Estimates, from a fitted model

Columns: ML-estimated direct gap E_g^d [eV]; ML-estimated shear modulus G [GPa]
Cr12GeO19 [No. 194] = 2.89 103
C4Ga4Si [No. 186] = 2.67 99
antimony oxybromide (SbOBr) = 3.25 15.1
GeS0.65Se0.35 = 1.42 22.0
PtSbTb = 1.03 52
AgAlMg2Te4 [No. 121] = 2.57 14.7
As2H18C3Br9O3 [No. 194] = 4.14 4.95
Ba9Bi4O27Se6 = 3.98 25.6
GaBi0.03P0.97 = 2.20 53
Fe2Se3O12 = 2.69 29.6
Co4SiC4 [P63mc] = 0.77 100
Ge0.19Sn0.81S = 1.37 19.5
promethium(III) sulfide (Pm2S3) = 1.96 38.9
Al1.27Ga0.73O3 [No. 167] = 7.47 136
LaNbO6Sr2 [No. 14] = 4.84 58
selenium disulfide (SeS2) = 2.65 7.3
NZn2 = 1.27 48.3
Ga7InSb8 = 0.73 31.0
Ag4Se4Zr = 1.72 13.4
CuHoS3Sr = 2.66 33.7
GeO1.68Se0.32 = 4.11 26.5
Ca2NbBiO6 [R-3] = 3.60 56
Ag2Ba3Cd3Se11Sn2 = 2.03 16.6
Ge0.92Al0.08 = 0.81 39.3